Surrogate-model predictions

At the ML-predicted r²SCAN+rVV10 level, P63/mmc Zr(0001) on I4/mmm NbGa3(101) shows an ideal work of separation (W_sep) of 3.51 J m-2.